Properties predicted by machine learning for real and hypothetical materials (not first-principles results)

crystal	space group	case	theory	remark	result
Pd<sub>3</sub>Ag<sub>2</sub>Zn	P4/mmm, tetragonal	-	ML-DFT-r2SCAN	-	predicted band gap E<sub>g</sub> 0.0 eV
In<sub>0.5</sub>Ga<sub>0.5</sub>As<sub>0.5</sub>Sb<sub>0.5</sub>/In<sub>0.4375</sub>Al<sub>0.5625</sub>As, coherently strained to (001)-oriented GaAs	-	-	ML-HSE06 with spin–orbit coupling	this method failed a lab check	band offset CBM(second layer) − CBM(first layer) 0.3 eV
ScVO<sub>2</sub>(SO<sub>3</sub>)<sub>2</sub>	P2<sub>1</sub>/c, monoclinic	-	ML-DFT-HSE06	-	electronic contribution to the dielectric constant 3.1
DyLu3Hg4	Im-3m	-	ML-DFT-r2SCAN	-	shear modulus 33 GPa
TaSi2 on GaSb(110)	-	-	ML-DFT-r2SCAN	-	interfacial energy 1.5 J m⁻²
Na<sub>15</sub>B<sub>5</sub>I<sub>2</sub>O<sub>14</sub> (001) surface	I4/mmm, tetragonal	-	ML-DFT-r2SCAN	-	surface energy σ 0.5 J m⁻²
RbBiSeO	R3m, rhombohedral	-	ML-r2SCAN+rVV10	-	valence-band hole effective mass 1.2 m₀
Bi<sub>2</sub>Se<sub>2</sub>O	Pnma, orthorhombic	selenium vacancy (VSe), at the allowed chemical potentials that minimize its formation energy	ML-r2SCAN+rVV10 with HSE06 band edges	further charges may be stable	defect formation enthalpy with the Fermi energy at midgap 0.2 eV